Neural-network predictions for real and hypothetical materials (not first-principles results).

With ML-HSE06 on a learned potential's paths, we obtain for Se migration by the interstitial mechanism in Mg2CdSSe2 (Cmc21) (path: the easiest) an activation energy for migration of 0.49 eV.
With ML-DFT-HSE06, we obtain for the (110) surface of Li3Ga13Ge6As8P14 (P21/c) (from the bulk band edges) an IP of 5.09 eV.
Calculations on Li3Y4AgSe2S6 (R-3m) (temperature: 300) with ML-r²SCAN+rVV10 yield a Tr(κL)/3 of the isotopically pure material at 300 K (BTE, r2SCAN functional) of 1.39 W/mK.
With ML-HSE06+SOC, we obtain for In0.125Ga0.875As0.6875P0.3125/Ge on AlAs0.875Sb0.125(001) (remark: this method failed a lab check) a band offset CBM(Ge) − CBM(In0.125Ga0.875As0.6875P0.3125) of -0.07 eV.
With ML-HSE06+SOC, we obtain for InAs0.4375P0.5625/Zn0.375Cd0.625S on InP(110) (remark: this method failed a lab check) a band offset CBM(Zn0.375Cd0.625S) − CBM(InAs0.4375P0.5625) of 0.03 eV.
With ML-DFT-r2SCAN, we obtain for PdAg2Bi (F-43m) a shear modulus G of 15.7 GPa.
Calculations on In2O3–ZnO–SnO2 glass (58.7 mol% In2O3, 23.8 mol% ZnO, 17.5 mol% SnO2) with ML-DFT-r2SCAN (remark: a learned potential made the glass) yield a static relative permittivity of 15.8.
With ML-HSE06+SOC, we obtain for In0.5Ga0.5P/Al0.25Ga0.75As0.375P0.625 on GaAs(001) (remark: this method failed a lab check) a band offset VBM(In0.5Ga0.5P) − VBM(Al0.25Ga0.75As0.375P0.625) of -0.15 eV.